Machine-learning estimates, not calculations

HfO2 in Pca21, Sc on Hf's site next to Se on O's site
functional: ML-predicted HSE06
remark: shallow levels aren't counted
trap depth E_c − E_t (−/3−): 0.14 eV

rhombohedral perovskite LaAlO3, Co_i-V_Al pair
functional: ML-HSE06
remark: shallow levels aren't counted
trap depth E_c − E_t (−/2−): 1.91 eV

monoclinic Ga2O3, Mn_i-C_O pair
functional: ML-HSE06
remark: shallow levels aren't counted
trap depth E_c − E_t (5+/3+): 2.62 eV

α-Al2O3 in R-3c, Zr on Al's site next to interstitial Cu
functional: estimated HSE06
remark: shallow levels aren't counted
trap depth E_c − E_t (+/0): 1.89 eV

rutile SnO2, F_i-Be_Sn pair
functional: ML-predicted HSE06
remark: shallow levels aren't counted
trap depth E_c − E_t (+/0): 2.27 eV

diamond (C), Ni_i-N_C pair
functional: surrogate HSE06
remark: shallow levels aren't counted
trap depth E_c − E_t (0/−): 0.98 eV

rutile GeO2, Zn_Ge-N_O pair
functional: ML-HSE06
remark: shallow levels aren't counted
trap depth E_c − E_t (+/−): 2.24 eV

monoclinic ZrO2 in P21/c, monoclinic, Co_i-B_Zr pair
functional: ML-HSE06
remark: shallow levels aren't counted
trap depth E_c − E_t (0/−): 1.15 eV

InP, Co_i-Y_In pair
functional: surrogate HSE06
remark: shallow levels aren't counted
trap depth E_c − E_t (2+/+): 1.08 eV

molybdenite (MoS2) in P63/mmc, hexagonal, N_S-Al_Mo pair
functional: ML-HSE06
remark: shallow levels aren't counted
trap depth E_c − E_t (2−/3−): 0.38 eV

hexagonal La2O3, Ti_La-Sr_La pair
functional: ML-HSE06
remark: shallow levels aren't counted
trap depth E_c − E_t (0/−): 1.34 eV

sinoite (Si2N2O), Ge_Si-Be_Si pair
functional: ML-predicted HSE06
remark: shallow levels aren't counted
trap depth E_c − E_t (+/0): 6.41 eV